Machine-learning estimates, not calculations

compound, space group, system, method, result
silicon, -, Ag occupying one Si site as a nearest neighbour of Be occupying one Si site, surrogate HSE06, "energy lowering upon pairing, Ag_Si(+1) + Be_Si(-2) → Ag_Si–Be_Si(-1) 1.53 eV"
HfSiO4, I41/amd, Sc substituting for Si beside Nb on the Si site, ML-predicted HSE06, binding energy (Fermi level at the conduction band's bottom) -0.26 eV
monoclinic HfO2, -, single Fe interstitial in the first coordination shell of a single Ti atom replacing Hf, estimated HSE06, pair binding energy at total charge +1 0.34 eV
4H-SiC, -, nearest-neighbour configuration of F on the C sublattice and the B-on-Si substitution, ML-estimated HSE06, binding energy for B_Si(-1) + F_C(+3) → B_Si–F_C(+2) 3.14 eV
cubic GaAs, -, S on the As sublattice as a nearest neighbour of substitutional Ag on the Ga site, estimated HSE06, neutral-state association energy 1.91 eV
zinc-blende ZnTe, -, Cu interstitial next to a Mn interstitial, estimated HSE06, stabilization energy of the pair in Cu_i(+1) + Mn_i(+1) → Cu_i–Mn_i(+2) 0.01 eV
wurtzite GaN, P63mc, nearest-neighbour pair of the Te_N substitutional defect and the Lu_Ga substitutional defect, ML-HSE06, "energy lowering upon pairing, Lu_Ga(0) + Te_N(+1) → Lu_Ga–Te_N(+1) -0.03 eV"
cubic In2O3, -, S-on-O substitution paired with substitutional Cu on the In site at nearest-neighbour distance, ML-estimated HSE06, association energy for Cu_In(0) + S_O(+4) → Cu_In–S_O(+4) 3.89 eV